Predictions of a model fitted to DFT for possibly hypothetical materials

Tl (0001) on top of lithiophosphate-structured Li₃PO₄ (010) by ML-r2SCAN+rVV10 (remark: this method failed a lab check) → equilibrium wetting angle θeq 105 °
Sb (0001) on top of Al-terminated 211 MAX-structured Ti₂AlC (0001) by ML-r2SCAN+rVV10 (remark: this method failed a lab check) → equilibrium wetting angle θeq 0 °
Pd (001) on top of B-terminated aluminium diboride-structured HfB₂ (0001) by ML-r2SCAN+rVV10 (remark: this method failed a lab check) → equilibrium wetting angle θeq 0 °
Ta (110) on top of SiC (10−10) (4H type) by ML-r2SCAN+rVV10 (remark: this method failed a lab check) → equilibrium wetting angle θeq 60 °
Sn(100) on LaScO3(001) (orthorhombic perovskite structure) by ML-r2SCAN+rVV10 (remark: this method failed a lab check) → equilibrium wetting angle θeq 69 °
Hf (0001) on top of scheelite-structured BaWO₄ (101) by ML-r2SCAN+rVV10 (remark: this method failed a lab check) → equilibrium wetting angle θeq 119 °
CuZn (110) on top of Al₂O₃ (0001) (corundum type) by ML-r2SCAN+rVV10 (remark: this method failed a lab check) → equilibrium wetting angle θeq 107 °
Ir(111) on IrO2(100) (rutile structure) by ML-r2SCAN+rVV10 (remark: this method failed a lab check) → equilibrium wetting angle θeq 92 °
Rh (001) on top of Hf-terminated aluminium diboride-structured HfB₂ (0001) by ML-r2SCAN+rVV10 (remark: this method failed a lab check) → equilibrium wetting angle θeq 7 °
Cu3Au(111) on Si-ended CoSi(111) (FeSi structure) by ML-r2SCAN+rVV10 (remark: this method failed a lab check) → equilibrium wetting angle θeq 38 °
Au (001) on top of wurtzite-structured AlN (11−20) by ML-r2SCAN+rVV10 (remark: this method failed a lab check) → equilibrium wetting angle θeq 83 °
K (110) on top of ζ-Fe2N-structured W₂C (111) by ML-r2SCAN+rVV10 (remark: this method failed a lab check) → equilibrium wetting angle θeq 0 °
Sn (100) on top of lithium niobate-structured LiTaO₃ (10−10) by ML-r2SCAN+rVV10 (remark: this method failed a lab check) → equilibrium wetting angle θeq 105 °
Al(001) on TiC(110) (rock salt structure) by ML-r2SCAN+rVV10 (remark: this method failed a lab check) → equilibrium wetting angle θeq 0 °
La (111) on top of rock salt-structured ZrN (110) by ML-r2SCAN+rVV10 (remark: this method failed a lab check) → equilibrium wetting angle θeq 0 °
Ru(0001) on TiN(110) (rock salt structure) by ML-r2SCAN+rVV10 (remark: this method failed a lab check) → equilibrium wetting angle θeq 76 °